Predictions of a model fitted to DFT for possibly hypothetical materials

- Ca2PbO3 in Cmc21, at 300 K: ML-r2SCAN coherences' conductivity κC as a percentage of total lattice thermal conductivity 5
- monoclinic LaO2 in C2/m, no. 12, at 300 K: ML-r2SCAN coherences' conductivity κC as a percentage of total lattice thermal conductivity 3